A fitted model's guesses for known or invented materials (not simulated directly):

Compound	Symmetry	Theory	Result
IrSbSe	P21/c	ML-r2SCAN	electronic permittivity by r2SCAN 16.2
HfBa2Te4	Pbam	ML-r2SCAN	electronic permittivity by r2SCAN 8.0
GaNb2ScO8	I41/amd	ML-HSE06	electronic permittivity 4.79
Pr2O5C	P1	ML-HSE06	electronic permittivity 3.43
Cd3SrO4	P-43m	ML-HSE06	electronic permittivity 3.95
ZrHfRb5F13	Pm	ML-r2SCAN	electronic permittivity by r2SCAN 2.10
AgV2F11	I4/mcm	ML-HSE06	electronic permittivity 2.76
ZrFeSbO6	P312	ML-r2SCAN+U and HSE06	electronic permittivity 4.58
CaLaO4B	Pnma	ML-r2SCAN	electronic permittivity 3.27
Ca2AsN3	Cmce	ML-HSE06	electronic permittivity 4.83
Sc2Mn5S8	I-4m2	ML-r2SCAN	electronic permittivity 5.42
Sr2SeBr2	R-3m	ML-r2SCAN and r2SCAN+rVV10	electronic permittivity 3.48
MgCdBe3Se5	Cc	ML-r2SCAN	electronic permittivity by r2SCAN 5.53
GaFeCu2S4	R-3m	ML-HSEsol	electronic permittivity 10.8
FeSr3Ge2O8	Pmc21	ML-HSE06, on the structure from r2SCAN+U	electronic permittivity 3.21
TiPoO4	P21	ML-HSE06	electronic permittivity 5.72
In3Cs2Li3K4F18	P-1	ML-r2SCAN	electronic permittivity by r2SCAN 2.07
Ti4Cd3BaS12	P2	ML-r2SCAN	electronic permittivity by r2SCAN 9.4
MnCa3O4	C2/m	ML-r2SCAN+U and HSE06	electronic permittivity 3.60
HgBa2Se3	Pnma	ML-r2SCAN	electronic permittivity by r2SCAN 6.42
strontium cobalt tungstate	P-1	ML-r2SCAN+U and HSE06	electronic permittivity 4.43
Al2Be3SrSi3As8	P63/mmc	ML-r2SCAN and r2SCAN+rVV10	electronic permittivity 10.0
Yb2SrSb6As2O16	P-1	ML-r2SCAN	electronic permittivity 4.22
AgInHfS4	Imma	ML-r2SCAN	electronic permittivity 7.77
beryllium molybdate	P21/c	ML-HSE06	electronic permittivity 2.84
NaPrP2S6	P21/c	ML-HSE06	electronic permittivity 4.78
Sn8In6S19	P1	ML-HSE06	electronic permittivity 8.5
MoSr3O6	P21/c	ML-HSE06	electronic permittivity 4.00
NiCsO2	Cmce	ML-r2SCAN and HSE06	electronic permittivity 3.71
NaZn2In3TeS9	Pmc21	ML-r2SCAN	electronic permittivity by r2SCAN 6.89
Ho2MnS2O14Te2	P-1	ML-HSE06	electronic permittivity 3.15
sodium monouranate	I4/mmm	ML-HSE06	electronic permittivity 3.27